Estimated by a model fitted to DFT

ML-r2SCAN+rVV10 gives P-31m Ta2N(10-10) on P63/mmc Os(10-10) an interface separation energy of 4.98 J/m^2.

ML-r2SCAN+rVV10 predicts that Ta(110) on an Y2Si2O7(110) substrate (remark: this method failed a lab check: a work of adhesion's change between two substrates) has a work of interfacial separation per unit area of 1.64 J/m^2.

ML-r2SCAN+rVV10 gives Ru(0001) on a BaWO4(101) substrate (remark: this method failed a lab check: a work of adhesion's change between two substrates) a work of interfacial separation per unit area of 0.73 J/m^2.

ML-r2SCAN+rVV10 gives TiS3(10-1) covered by Zr(10-11) (remark: this method failed a lab check: work of separation) an interface separation energy of 4.74 J/m^2.

ML-r2SCAN+rVV10 predicts that P42/mnm MgSb2O6(100) on Fm-3m BaS(100) has an interface separation energy of 0.91 J/m^2.

ML-r2SCAN+rVV10 predicts that RuAl(100) covered by Ti2AlC(0001) has an interface separation energy of 5.76 J/m^2.

ML-r2SCAN+rVV10 gives Ca2Ge(011) covered by Cu(100) (remark: this method failed a lab check: work of separation) an interface separation energy of 1.8 J/m^2.

ML-r2SCAN+rVV10 gives R-3m Ba2PCl(10-14) on Pnma BaH2(011) an interface separation energy of 0.61 J/m^2.

ML-r2SCAN+rVV10 gives ErMg(100) covered by hexagonal Co(0001) an interface separation energy of 3.26 J/m^2.

ML-r2SCAN+rVV10 gives AlTaO4(010) covered by Sc3InN(110) (remark: this method failed a lab check: work of separation) an interface separation energy of 1.99 J/m^2.

ML-r2SCAN+rVV10 gives Fm-3m Co2MnSi(111) on P6/mmm YSi2(11-20) an interface separation energy of 4.24 J/m^2.

ML-r2SCAN+rVV10 gives Nb2AlC(0001) covered by Y2C(10-14) an interface separation energy of 2.95 J/m^2.

ML-r2SCAN+rVV10 gives Y(0001) on a B-terminated ScB2(0001) substrate (remark: this method has passed no lab check, and failed one on pairs that react) a work of interfacial separation per unit area of 5.26 J/m^2.

ML-r2SCAN+rVV10 gives CaBr2(010) covered by SrRuO3(100) (remark: this method failed a lab check: work of separation) an interface separation energy of 0.92 J/m^2.

ML-r2SCAN+rVV10 gives RuIn3(101) covered by SrMg(110) (remark: this method failed a lab check: work of separation) an interface separation energy of 1.74 J/m^2.

ML-r2SCAN+rVV10 gives Ru2B3(10-12) covered by NbSi2(10-10) an interface separation energy of 4.09 J/m^2.